Surrogate-model predictions

{"formula": "Fm-3m CaSe(100) on Fd-3m MgAl2O4(100)", "xc": "estimated r²SCAN+rVV10", "W_sep [J m-2]": 1.4}
{"formula": "hexagonal WC(112̄0)/hexagonal CoSn(101̄0) interface", "xc": "estimated r²SCAN+rVV10", "W_sep [J m-2]": 3.67}
{"formula": "Fm-3m Co2FeAl(111) on I4mm BaSrTi2O6(110) [perovskite (100)]", "xc": "estimated r²SCAN+rVV10", "remark": "this method failed a lab check: work of separation", "W_sep [J m-2]": 1.9}
{"formula": "hexagonal Hf₅Ge₃(101̄0)/cubic GaP(110) interface", "xc": "estimated r²SCAN+rVV10", "remark": "this method failed a lab check: work of separation", "W_sep [J m-2]": 2.66}
{"formula": "orthorhombic RuB₂(001)/rhombohedral GaF₃(101̄4) interface", "xc": "estimated r²SCAN+rVV10", "remark": "this method failed a lab check: work of separation", "W_sep [J m-2]": 1.15}
{"formula": "hexagonal LaGa₂(0001)/cubic Bi₂Ir₂O₇(111) interface", "xc": "estimated r²SCAN+rVV10", "W_sep [J m-2]": 4.25}
{"formula": "Pm-3m ScRh3(100) on Fm-3m Cu(110)", "xc": "estimated r²SCAN+rVV10", "W_sep [J m-2]": 3.75}
{"formula": "tetragonal RuO₂(101)/orthorhombic Sn₂S₃(001) interface", "xc": "estimated r²SCAN+rVV10", "remark": "this method failed a lab check: work of separation", "W_sep [J m-2]": 0.68}
{"formula": "I4/mmm WSi2(110) on Pm-3m NdB6(111)", "xc": "estimated r²SCAN+rVV10", "W_sep [J m-2]": 2.34}
{"formula": "cubic ScSb(100)/hexagonal Ti(101̄1) interface", "xc": "estimated r²SCAN+rVV10", "W_sep [J m-2]": 2.64}
{"formula": "Fm-3m HfC(100) on P4132 Mo3Al2C(100)", "xc": "estimated r²SCAN+rVV10", "W_sep [J m-2]": 3.22}
{"formula": "monoclinic GdTaO₄(111̄)/tetragonal LiOH(001) interface", "xc": "estimated r²SCAN+rVV10", "W_sep [J m-2]": 0.78}
{"formula": "cubic LaB₆(111)/cubic Co(100) interface", "xc": "estimated r²SCAN+rVV10", "W_sep [J m-2]": 2.72}
{"formula": "orthorhombic Cu₂CdGeS₄(110)/hexagonal AlN(101̄0) interface", "xc": "estimated r²SCAN+rVV10", "W_sep [J m-2]": 0.95}
{"formula": "hexagonal MoSe₂(0001)/cubic AlSb(110) interface", "xc": "estimated r²SCAN+rVV10", "W_sep [J m-2]": 0.2}
{"formula": "P-3m1 MgI2(0001) on Fm-3m Rb2O(111)", "xc": "estimated r²SCAN+rVV10", "W_sep [J m-2]": 0.22}